Surrogate-model predictions

A vacancy–zinc defect pair (V_O–Zn_Si) in low quartz (silicon dioxide) was studied in ML-estimated HSE06, where its binding energy (positive if they attract) (Zn_Si(-1) + v_O(0) → Zn_Si–v_O(-1)) equals 3.25 eV. Within ML-predicted HSE06, a zirconium–boron defect pair (Zr_Hf–B_Hf) in baddeleyite-type hafnia is found to have a binding energy (positive if they attract) (between neutral defects) of 0.05 eV. Te on N's site next to interstitial Cr in wurtzite GaN (P63mc) was studied in estimated HSE06, where its binding energy (positive if they attract) (Te_N(+1) + Cr_i(0) → Te_N–Cr_i(+1)) equals 0.41 eV. Within ML-estimated HSE06, a potassium–copper defect pair (Kᵢ–Cuᵢ) in diamond-cubic germanium (Fd-3m) is found to have a binding energy (positive if they attract) (Cu_i(+1) + K_i(+1) → Cu_i–K_i(+2)) of -0.12 eV. N on O's site next to Y on Ga's site in β-Ga2O3 (C2/m) was studied in surrogate HSE06, where its binding energy (positive if they attract) (N_O(0) + Y_Ga(0) → N_O–Y_Ga(0)) equals -0.44 eV. A nitrogen–lithium defect pair (Nᵢ–Liᵢ) in diamond cubic silicon was studied in ML-estimated HSE06, where its binding energy (positive if they attract) (between neutral defects) equals 1.66 eV. Within ML-HSE06, a cobalt–tellurium defect pair (Coᵢ–Te_Si) in 4H-silicon carbide is found to have a binding energy (positive if they attract) (Fermi level at mid-gap) of -0.72 eV. Within estimated HSE06, B on Al's site next to Fe on Al's site in alpha-Al2O3 (R-3c) is found to have a binding energy (positive if they attract) (B_Al(0) + Fe_Al(-1) → B_Al–Fe_Al(-1)) of 0.39 eV.